At the ML-HSE06 + spin-orbit coupling level, an Al0.5625Ga0.4375As/AlAs heterostructure, coherently strained to (001)-oriented GaAs (remark: this method failed a lab check) shows a CBO (AlAs relative to Al0.5625Ga0.4375As) of -0.25 eV.
According to ML-HSE06 + spin-orbit coupling, In0.5625Ga0.4375As0.0625P0.9375/Al0.4375Ga0.5625Sb on Zn0.5Cd0.5Te(001) (remark: this method failed a lab check) has a CBO (Al0.4375Ga0.5625Sb relative to In0.5625Ga0.4375As0.0625P0.9375) of 0.86 eV.
At the ML-HSE06 + spin-orbit coupling level, a GaAs0.3125Sb0.6875/In0.6875Al0.3125As0.875Sb0.125 heterostructure, coherently strained to (001)-oriented Al0.8125Ga0.1875Sb (remark: this method failed a lab check) shows a CBO (In0.6875Al0.3125As0.875Sb0.125 relative to GaAs0.3125Sb0.6875) of -0.13 eV.
At the ML-HSE06 + spin-orbit coupling level, CdS/GaAs0.25P0.75 on Ge(110) (remark: this method failed a lab check) shows a CBO (GaAs0.25P0.75 relative to CdS) of 0.72 eV.
At the ML-HSE06 + spin-orbit coupling level, an In0.1875Al0.625Ga0.1875As/GaAs heterostructure, coherently strained to (001)-oriented GaAs (remark: this method failed a lab check) shows a CBO (GaAs relative to In0.1875Al0.625Ga0.1875As) of -0.25 eV.
At the ML-HSE06 + spin-orbit coupling level, an In0.4375Al0.5625As/Al0.25Ga0.75As heterostructure, coherently strained to (110)-oriented InP (remark: this method failed a lab check) shows a CBO (Al0.25Ga0.75As relative to In0.4375Al0.5625As) of -0.33 eV.
According to ML-HSE06 + spin-orbit coupling, GaAs/In0.375Al0.3125Ga0.3125As on GaAs0.5Sb0.5(001) (remark: this method failed a lab check) has a CBO (In0.375Al0.3125Ga0.3125As relative to GaAs) of 0.10 eV.
According to ML-HSE06 + spin-orbit coupling, ZnSe/Al0.5Ga0.5As on InP(001) (remark: this method failed a lab check) has a CBO (Al0.5Ga0.5As relative to ZnSe) of 0.21 eV.
At the ML-HSE06 + spin-orbit coupling level, Al0.25Ga0.75As/GaAs on AlAs0.5P0.5(001) (remark: this method failed a lab check) shows a CBO (GaAs relative to Al0.25Ga0.75As) of -0.16 eV.
At the ML-HSE06 + spin-orbit coupling level, an In0.5625Al0.4375P/Hg0.0625Zn0.9375Se heterostructure, coherently strained to (001)-oriented GaAs (remark: this method failed a lab check) shows a CBO (Hg0.0625Zn0.9375Se relative to In0.5625Al0.4375P) of -0.29 eV.
At the ML-HSE06 + spin-orbit coupling level, a Si0.3125Ge0.625Sn0.0625/In0.6875Ga0.3125P heterostructure, coherently strained to (001)-oriented Si (remark: this method failed a lab check) shows a CBO (In0.6875Ga0.3125P relative to Si0.3125Ge0.625Sn0.0625) of 0.04 eV.
At the ML-HSE06 + spin-orbit coupling level, a Si0.125Ge0.875/Si0.96875Ge0.03125 heterostructure, coherently strained to (001)-oriented Si0.5Ge0.5 (remark: this method failed a lab check) shows a CBO (Si0.96875Ge0.03125 relative to Si0.125Ge0.875) of -0.62 eV.
At the ML-HSE06 + spin-orbit coupling level, an InAs0.75P0.25/In0.3125Al0.25Ga0.4375As heterostructure, coherently strained to (001)-oriented InAs (remark: this method failed a lab check) shows a CBO (In0.3125Al0.25Ga0.4375As relative to InAs0.75P0.25) of 0.26 eV.
At the ML-HSE06 + spin-orbit coupling level, an In0.1875Ga0.8125As/Al0.75Ga0.25As0.875P0.125 heterostructure, coherently strained to (110)-oriented InP (remark: this method failed a lab check) shows a CBO (Al0.75Ga0.25As0.875P0.125 relative to In0.1875Ga0.8125As) of 0.71 eV.
According to ML-HSE06 + spin-orbit coupling, AlAs0.5625Sb0.4375/In0.1875Ga0.8125As0.875Sb0.125 on InP(001) (remark: this method failed a lab check) has a CBO (In0.1875Ga0.8125As0.875Sb0.125 relative to AlAs0.5625Sb0.4375) of -0.72 eV.
According to ML-HSE06 + spin-orbit coupling, In0.8125Ga0.1875As0.6875P0.3125/Cd0.5625Mg0.4375S0.0625Se0.9375 on AlSb(110) (remark: this method failed a lab check) has a CBO (Cd0.5625Mg0.4375S0.0625Se0.9375 relative to In0.8125Ga0.1875As0.6875P0.3125) of 0.68 eV.
At the ML-HSE06 + spin-orbit coupling level, a GaAs0.9375P0.0625/ZnSe0.875Te0.125 heterostructure, coherently strained to (001)-oriented In0.0625Al0.9375P (remark: this method failed a lab check) shows a CBO (ZnSe0.875Te0.125 relative to GaAs0.9375P0.0625) of -0.04 eV.
At the ML-HSE06 + spin-orbit coupling level, an In0.125Ga0.875P0.9375Sb0.0625/In0.3125Al0.1875Ga0.5As heterostructure, coherently strained to (110)-oriented Si (remark: this method failed a lab check) shows a CBO (In0.3125Al0.1875Ga0.5As relative to In0.125Ga0.875P0.9375Sb0.0625) of -0.29 eV.
According to ML-HSE06 + spin-orbit coupling, a Zn0.3125Cd0.6875Te/Zn0.8125Cd0.1875Te heterostructure, coherently strained to (001)-oriented CdTe (remark: this method failed a lab check) has a CBO (Zn0.8125Cd0.1875Te relative to Zn0.3125Cd0.6875Te) of 0.20 eV.
At the ML-HSE06 + spin-orbit coupling level, a Zn0.25Cd0.75Se/Si0.125Ge0.875 heterostructure, coherently strained to (110)-oriented GaP0.25Sb0.75 (remark: this method failed a lab check) shows a CBO (Si0.125Ge0.875 relative to Zn0.25Cd0.75Se) of -0.12 eV.
At the ML-HSE06 + spin-orbit coupling level, an In0.5625Al0.4375As/Al0.3125Ga0.6875As0.75P0.25 heterostructure, coherently strained to (001)-oriented GaAs (remark: this method failed a lab check) shows a CBO (Al0.3125Ga0.6875As0.75P0.25 relative to In0.5625Al0.4375As) of 0.30 eV.
According to ML-HSE06 + spin-orbit coupling, an In0.1875Al0.8125Sb/In0.0625Ga0.9375Sb heterostructure, coherently strained to (110)-oriented Ge (remark: this method failed a lab check) has a CBO (In0.0625Ga0.9375Sb relative to In0.1875Al0.8125Sb) of 0.22 eV.
At the ML-HSE06 + spin-orbit coupling level, a Zn0.4375Cd0.5625Se/In0.25Al0.25Ga0.5As0.9375Sb0.0625 heterostructure, coherently strained to (001)-oriented In0.25Al0.75As (remark: this method failed a lab check) shows a CBO (In0.25Al0.25Ga0.5As0.9375Sb0.0625 relative to Zn0.4375Cd0.5625Se) of 0.30 eV.
According to ML-HSE06 + spin-orbit coupling, Si0.15625Ge0.71875Sn0.125/Si on Si0.25Ge0.75(001) (remark: this method failed a lab check) has a CBO (Si relative to Si0.15625Ge0.71875Sn0.125) of -0.68 eV.